Machine-learning estimates, not calculations

With ML-estimated r²SCAN+rVV10, we obtain for P-3m1 Sb2Te(0001) on Pnma LaInO3(110) (remark: this method failed a lab check: work of separation) a work of separation of 0.4 J/m².

Calculations on the tetragonal Hf₃Si₂ (100)/Chevrel-phase Mo₃Te₄ (01-12) interface with ML-estimated r²SCAN+rVV10 yield a work of separation of 1.6 J/m².

Calculations on Fm-3m AgCl(100) on I4/mmm PbF4(001) with ML-estimated r²SCAN+rVV10 yield a work of separation of 0.6 J/m².

Calculations on the cubic Ir (111)/cubic SrCl₂ (111) interface with ML-estimated r²SCAN+rVV10 (remark: this method failed a lab check: work of separation) yield a work of separation of 0.6 J/m².

Calculations on the tetragonal Ti₂N (111)/tetragonal Nb₃Si₂ (110) interface with ML-estimated r²SCAN+rVV10 yield a work of separation of 4.1 J/m².

With ML-estimated r²SCAN+rVV10, we obtain for the trigonal Ag₂F (10-10)/cubic NaCl (110) interface (remark: this method failed a lab check: work of separation) a work of separation of 1 J/m².

Calculations on the orthorhombic Y₃Ge₅ (011)/orthorhombic AgCuS (010) interface with ML-estimated r²SCAN+rVV10 (remark: this method failed a lab check: work of separation) yield a work of separation of 1.4 J/m².

With ML-estimated r²SCAN+rVV10, we obtain for the L12 Ni₃Si (100)/tetragonal K₂PdCl₄ (001) interface (remark: this method failed a lab check: work of separation) a work of separation of 0.3 J/m².

With ML-estimated r²SCAN+rVV10, we obtain for the tetragonal SnO₂ (100)/trigonal Er₂O₂Se (0001) interface a work of separation of 1.5 J/m².

With ML-estimated r²SCAN+rVV10, we obtain for I4/mcm Ni2B(101) on Pm-3m TiIr3(110) a work of separation of 5.1 J/m².

With ML-estimated r²SCAN+rVV10, we obtain for Pnma NiGe(001) on Pm-3m TbHg(100) a work of separation of 3.1 J/m².

Calculations on Nb (110) bonded to Nb₂C (01−11) with ML-estimated r²SCAN+rVV10 (remark: this method has passed no lab check, and failed one on pairs that react) yield a work of separation of 4.2 J/m².

With ML-estimated r²SCAN+rVV10, we obtain for the α-Th (110)/orthorhombic CaH₂ (001) interface (remark: this method failed a lab check: work of separation) a work of separation of 1.2 J/m².

With ML-estimated r²SCAN+rVV10, we obtain for Fm-3m YH2(110) on P4132 Nb3Al2C(110) a work of separation of 2.4 J/m².

Calculations on Fm-3m SrO(100) on I-42d MgGeP2(001) with ML-estimated r²SCAN+rVV10 yield a work of separation of 0.7 J/m².

Calculations on the cubic CoAl (110)/monoclinic In₂Ge₂O₇ (110) interface with ML-estimated r²SCAN+rVV10 (remark: this method failed a lab check: work of separation) yield a work of separation of 2 J/m².

With ML-estimated r²SCAN+rVV10, we obtain for the tetragonal FeNi (100)/SiC (110) [F-43m] interface (remark: this method failed a lab check: work of separation) a work of separation of 3.5 J/m².

Calculations on Li (110) bonded to Pd-terminated PdCoO₂ (0001) with ML-estimated r²SCAN+rVV10 (remark: this method has passed no lab check, and failed one on pairs that react) yield a work of separation of 3.1 J/m².

With ML-estimated r²SCAN+rVV10, we obtain for R-3m KLaS2(0001) on C2/c LuNbO4(22-1) a work of separation of 0.4 J/m².

With ML-estimated r²SCAN+rVV10, we obtain for P-6m2 WC(10-10) on Cmcm AgCuS(110) (remark: this method failed a lab check: work of separation) a work of separation of 1.9 J/m².

With ML-estimated r²SCAN+rVV10, we obtain for P-3m1 Nd2O3(0001) on P-3m1 SrMg2As2(0001) a work of separation of 1 J/m².

With ML-estimated r²SCAN+rVV10, we obtain for the tetragonal ZrAl₃ (001)/α-Ge₃N₄ (10-10) interface (remark: this method failed a lab check: work of separation) a work of separation of 2.7 J/m².

With ML-estimated r²SCAN+rVV10, we obtain for the tetragonal CuAu (001)/cubic GaSb (100) interface (remark: this method failed a lab check: work of separation) a work of separation of 2.1 J/m².

With ML-estimated r²SCAN+rVV10, we obtain for Pnma BiF3(100) on I222 Ag2BaSnS4(001) a work of separation of 0.6 J/m².

Calculations on the hexagonal Ti (10-11)/orthorhombic Bi₂TeO₅ (100) interface with ML-estimated r²SCAN+rVV10 (remark: this method failed a lab check: work of separation) yield a work of separation of 5.2 J/m².

With ML-estimated r²SCAN+rVV10, we obtain for the rhombohedral NaLuS₂ (0001)/orthorhombic Ag₃PSe₄ (010) interface a work of separation of 0.4 J/m².

Calculations on CuZn (110) bonded to ThO₂ (110) with ML-estimated r²SCAN+rVV10 (remark: this method failed a lab check: a work of adhesion's change between two substrates) yield a work of separation of 1 J/m².

With ML-estimated r²SCAN+rVV10, we obtain for Pnma Ni2Si(101) on Fm-3m SrCl2(111) (remark: this method failed a lab check: work of separation) a work of separation of 0.6 J/m².

With ML-estimated r²SCAN+rVV10, we obtain for the cubic La (110)/cubic Mo₃Si (100) interface a work of separation of 3.1 J/m².

With ML-estimated r²SCAN+rVV10, we obtain for the orthorhombic BaTiO₃ (100)/α-BaCu₂S₂ (100) interface a work of separation of 1.3 J/m².

Calculations on the α-MoB (001)/cubic LiBr (110) interface with ML-estimated r²SCAN+rVV10 (remark: this method failed a lab check: work of separation) yield a work of separation of 0.5 J/m².

With ML-estimated r²SCAN+rVV10, we obtain for Pm-3m ThRh3(100) on I-42d CdGeAs2(110) (remark: this method failed a lab check: work of separation) a work of separation of 3.7 J/m².